Estimated by a model fitted to DFT

Pnma YCuS2(100) on P-3m1 Pr2O2S(01-11)
functional: surrogate r2SCAN+rVV10
work of separation: 0.69 J/m²

Hf3Si2 (110)/Co2FeAl (100) stack
functional: surrogate r2SCAN+rVV10
work of separation: 4.8 J/m²

MnGa (001)/Cr2AlC (0001) stack
functional: surrogate r2SCAN+rVV10
work of separation: 4.9 J/m²

NbSi2 (10-10)/InOF (011) stack
functional: surrogate r2SCAN+rVV10
remark: this method failed a lab check: work of separation
work of separation: 2.01 J/m²

Y (0001) on top of fluorite-type CeO2 (110)
functional: surrogate r2SCAN+rVV10
remark: this method failed a lab check: a work of adhesion's change between two substrates
work of separation: 3.43 J/m²

NdHg (110)/ZrGe (001) stack
functional: surrogate r2SCAN+rVV10
work of separation: 1.94 J/m²

Ni3C (01-12)/BeS (110) stack
functional: surrogate r2SCAN+rVV10
remark: this method failed a lab check: work of separation
work of separation: 1.59 J/m²

V3B2 (100)/TaB (001) stack
functional: surrogate r2SCAN+rVV10
work of separation: 5.22 J/m²